# Approximate values from a learned model for known or invented materials

* Cmce P(010) on P4/mcc NbTe4(100): ML-r2SCAN+rVV10 minimum atom–atom distance between film and substrate 3.33 Å
* film of tetragonal ruthenium dioxide (100) on rhombohedral KNdTe₂(10-14): ML-r2SCAN+rVV10 minimum atom–atom distance between film and substrate 2.21 Å
* film of orthorhombic Cu₃Sn(100) on cubic BaNbO₃(100): ML-r2SCAN+rVV10 minimum atom–atom distance between film and substrate 2.36 Å
* film of tetragonal tantalum arsenide (001) on cubic niobium monoxide (100): ML-r2SCAN+rVV10 minimum atom–atom distance between film and substrate 2.28 Å
* film of hexagonal carbon(0001) on cubic ceria(110): ML-r2SCAN+rVV10 minimum atom–atom distance between film and substrate 3.14 Å
* Pm-3m ThTe(110) on I-42m Cu2CdSnTe4(001): ML-r2SCAN+rVV10 minimum atom–atom distance between film and substrate 2.86 Å
* film of cubic CoGa(110) on orthorhombic disilicon dinitride oxide (010), coincidence cell 4: ML-r2SCAN+rVV10 minimum atom–atom distance between film and substrate 1.93 Å
* film of tetragonal dimolybdenum nitride (101) on cubic magnesium selenide (100): ML-r2SCAN+rVV10 minimum atom–atom distance between film and substrate 2.42 Å